All values below are estimates from a machine-learned model of what the named method would give, not calculations or measurements. Some random noise has been added.

The short answer is that the estimated HSE06 neutral-pair binding energy for the Mo vacancy as a nearest neighbour of an adsorbed W atom in monolayer MoSe2 is 6.7 eV.
According to estimated r2SCAN+rVV10, the relaxed film-substrate work of separation for Cu(001) in contact with V2C(111) (ζ-Fe2N structure) across an interface containing Cl at an areal density of 11.2 nm^-2 (remark: this method has passed no lab check, and failed one on pairs that react) equals 0.93 J/m2.
Question: For the Nb(110)/Mo2C(111) (ζ-Fe2N structure) stack with Cl at 7.1 atoms per nm² between the layers (remark: this method has passed no lab check, and failed one on pairs that react), what is the separation energy per unit area (after relaxation, impurity kept on the side that minimizes the energy) in estimated r2SCAN+rVV10? Answer: 0.9 J/m2.
The segregation energy per dopant atom that estimated r2SCAN assigns to TiSi on Ge(110) with a single H interstitial at the interface (remark: an idealized interface) is -1.5 eV.
With exchange and correlation described by estimated r2SCAN, the interface segregation energy for an interface between Mo3Ge and Ge(110) containing a single Ta interstitial (remark: an idealized interface) is about -3.6 eV.
The estimated r2SCAN+rVV10 interfacial work of separation for Tl(0001)/scheelite-type BaWO4(001) with a sheet density of 1.0e15 H atoms per cm² between film and substrate (remark: this method failed a lab check: a work of adhesion's change between two substrates) is about 0.51 J/m².
For the 1NN complex of substitutional Mn on the Si site with vanadium at an interstitial site in SiGe, ordered as zinc blende (the real alloy is random), the estimated HSE06 pair stabilization energy (energy saved by combining two neutral defects into a neutral complex) is about 2.78 eV.
For the W_Si substitutional defect next to a single Ni atom replacing Ge in SiGe, ordered as zinc blende (the real alloy is random) (remark: all defects neutral), the pair binding energy expected from estimated HSE06 is 0.9 eV.
Density functional theory with estimated r2SCAN puts the segregation energy (energy change on moving the dopant from inside the semiconductor to its most stable interface site) for interstitial Na at an interface site in the Ta (bcc)/Si(110) stack (remark: an idealized interface) at -1.3 eV.
For a system consisting of a complex of the Hf interstitial and one Bi atom in place of a host N atom at nearest-neighbour separation in AlN (remark: all defects neutral), the estimated HSE06 pair binding energy is 0.5 eV.
The estimated HSE06 functional places the defect-pair binding energy (all species neutral, positive for attraction) for F substituting for Si directly beside a single Zn interstitial in SiGe, ordered as zinc blende (the real alloy is random) at about 3.19 eV.
[estimated HSE06] The binding energy for a single Co interstitial and Si at a site normally held by O on neighbouring sites in TiO2 (P42/mnm) (remark: all defects neutral) is 1.41 eV.
The relaxed work of separation that estimated r2SCAN+rVV10 assigns to Sb(0001) on Pd2Si(11-21) (Fe2P structure) with 14.1 atoms of Cl per square nanometre where the two meet (remark: this method has passed no lab check, and failed one on pairs that react) is about 1.3 J/m².
The predicted bulk-to-interface transfer energy (dopant energy at the best interface site minus that in the semiconductor) for the Fe interstitial at the Si(110) face beneath a layer of Ni2Ge (remark: an idealized interface), using estimated r2SCAN, is -2.3 eV.
Method: estimated r2SCAN; property: dopant segregation energy (best interface site relative to the semiconductor interior, negative if the interface is preferred); structure: an interstitial O atom at the buried interface of NiSi2-covered SiGe(001) (remark: an idealized interface); value: about -0.2 eV.
The relaxed work of adhesion that estimated r2SCAN assigns to a film of Sb(0001) on C-ended W2C(110) (ζ-Fe2N structure) with 9.2 C atoms per square nanometre at the interface (remark: not checked against measurements) is 0.00 J/m2.
